ML estimates for possibly hypothetical materials (not calculations).

Within ML-r2SCAN, Rh3AgCa2O8 in R3m is found to have a first-moment Debye temperature of 669 K.

Within ML-r2SCAN, β-anhydrous magnesium sulfate is found to have a first-moment Debye temperature of 999 K.

Rb2NaCd3InAs5 in Cmce was studied in ML-r²SCAN+rVV10, where its first-moment Debye temperature equals 221 K.

InCr(BF4)F2 in P1 was studied in ML-r²SCAN+U, where its first-moment Debye temperature equals 658 K.

Within ML-r2SCAN, NbBiCa2O6 in Cmc21 is found to have a first-moment Debye temperature of 609 K.

Cu4Pt3Si2 in P-62m was studied in ML-r2SCAN, where its first-moment Debye temperature equals 324 K.

LaP2O2N3 in P21/c was studied in ML-r2SCAN, where its first-moment Debye temperature equals 1012 K.

ZnCu2La in R-3m was studied in ML-r2SCAN, where its first-moment Debye temperature equals 238 K.

Within ML-r2SCAN, Cd4Ba2SiP5 in P-3m1 is found to have a first-moment Debye temperature of 320 K.

Ga2La3Ge3 in Cmcm was studied in ML-r2SCAN, where its first-moment Debye temperature equals 235 K.

Within ML-r2SCAN, V2Ge3Te4O4 in P2/c is found to have a first-moment Debye temperature of 440 K.

sodium lanthanum disulfide (NaLaS2) in R-3m was studied in ML-r²SCAN+rVV10, where its first-moment Debye temperature equals 314 K.